# Surrogate-model predictions for known or invented materials

Calculations on the ZnNa2Br4 (110) surface (space group Pnma) (from the bulk band edges) with ML-HSE06 hybrid DFT yield a valence band maximum below the vacuum level of 8.09 eV.
Calculations on a-GePSeS (atomic ratio Ge:P:Se:S = 3:8:57:32) with ML-r²SCAN+rVV10 (remark: a learned potential made the glass) yield an elastic modulus (E) of 11.1 GPa.
With ML-r²SCAN+rVV10, we obtain for the (131) surface of SnTe (space group Cmcm) (from the bulk band edges) a valence band maximum below the vacuum level of 4.46 eV.
With ML-r²SCAN+D3, we obtain for amorphous Sb38Si19Te40Se3 (remark: a learned potential made the glass) a form. energy of 0.04 eV per atom.
Calculations on a-InSiTe (atomic ratio In:Si:Te = 15:25:60) with ML-r²SCAN+rVV10 (remark: a learned potential made the glass) yield a gravimetric density of 4.78 g/cm^3.
Calculations on SnLu4S2 (space group R-3m) with ML-r2SCAN meta-GGA yield a rigidity modulus of 39.2 GPa.
With ML-r²SCAN with HSE06's shift, we obtain for a-Hf26.5Mg10.3O63.2 (remark: a learned potential made the glass; this method failed a lab check) an estimated Tauc optical gap of 5.58 eV.
With an ML model of the study of adsorption in HSE06+D4 (starting from r²SCAN+rVV10's structures), we obtain for the RuHf3Sb7 (301) surface (space group Pnma) an E_ads of CO (HSE06+D4) of -1.94 eV.